Approximate values: calculated results with some random noise added.

Entry for As(Ga)–B(Ga) in gallium monoarsenide (GaAs): approximate HSE06 Eb for neutral pair from neutral constituents (positive = bound) = about 0.69 eV.
The approximate HSE06 prediction for the Eb for (Nb(Sn)-V(Sn))[2−] formed from Nb(Sn)[1+] + V(Sn)[3−] (positive = bound) of Nb on Sn's site next to a vacancy of Sn in rutile SnO2 (P42/mnm) (remark: Nb_Sn–v_Sn can rearrange into a lower defect; v_Sn can rearrange into a lower defect) is about 3.11 eV.
As for C(O)–N(O) in ferroelectric orthorhombic hafnium(IV) oxide, the Eb for (C(O)-N(O))[3−] formed from C(O)[2−] + N(O)[1−] (positive = bound) with approximate PBE0 comes out at -0.6 eV.
We report the approximate HSE06 with spin–orbit coupling electron Schottky barrier shift ΔφBn for the Ga dopant occupying Si site 1 in the amorphous Ti0.50Si0.50 contact film on Si (wide sample 9, neighboring atoms: 2 Ti and 2 Si) as about 0.00 eV.
Within approximate HSE06, the Eb for neutral pair from neutral constituents (positive = bound) for B(Ga)–F(i) in gallium mononitride (GaN) (remark: B_Ga–F_i can rearrange into a lower defect; F_i can rearrange into a lower defect) comes to 0.89 eV.
